Properties predicted by machine learning (not simulated directly):

Al3Ni7Sc4Zr in Pmmm, No. 47 was studied in ML-r²SCAN, where its bulk modulus K equals 130 GPa. Cl6Fr2LaLi in Fm-3m, No. 225 was studied in ML-HSE06, where its high-frequency dielectric constant equals 2.89. Within ML-HSE06 + spin-orbit coupling, an InAs1−xPx (x = 0.5625)/AlAs1−xPx (x = 0.75) heterostructure, coherently strained to (001)-oriented InP (remark: this method failed a lab check) is found to have a barrier height for electrons going from InAs0.4375P0.5625 to AlAs0.25P0.75 of 0.24 eV. Within ML-r²SCAN, Ag8Cu12Si15Zn5 in P4/mmm, No. 123 is found to have a shear modulus μ of 36.9 GPa. Within ML-r2SCAN, quasi-harmonic to first order, Hf3CuC2 in P63/mmc is found to have an αV/3 at room temperature (r2SCAN) of 7.2 ×10⁻⁶ K⁻¹. Within ML-r²SCAN, the AlZn4 (0001) surface in R-3m, No. 166 is found to have a surface energy σ of 0.57 J m-2. VNi2Ga on a Si(001) substrate, with Be segregation was studied in ML-r²SCAN, where its energy per unit interface area equals 0.27 J m-2. Within ML-r²SCAN, largely disordered Lu3Pd deposited on a-HfO2 (remark: a learned potential made the glass) is found to have a work of adhesion Wad for rigid separation of 4.41 J m-2.